Estimates, from a fitted model

For each compound: ML-estimated thermal conductivity [W/(m K)]; ML-estimated atomic volume [Å³/atom]; ML-estimated Debye temperature [kelvins]; ML-estimated highest phonon frequency [cm⁻¹]
Cd3Te2S: 2.25 30 170 270
Sr2CuTe0.59W0.41O6: 2.18 12.5 397 810
Te0.7Se0.3: 1.39 31 154 179
H3C2I8Cl3: 1.07 31 112 1902
NbNiSn: 6.7 17.2 322 250
Ca1.004Zn0.982Fe0.0107Bi0.0003Ni0.003C2O6: 3.64 10.6 517 1457
CaY2O4: 2.91 13.8 493 628
PrBTe3: 0.97 29 182 653